Machine-learning estimates, not calculations

compound & symmetry & case & method & binding energy of the complex for (Mo_Ga–Sn_Ga)³⁺ formed from Mo_Ga²⁺ + Sn_Ga⁺ (positive = bound) [eV] \\
\hline
β-Ga2O3 & C2/m & Mo on Ga's site next to Sn on Ga's site & estimated HSE & -0.72 \\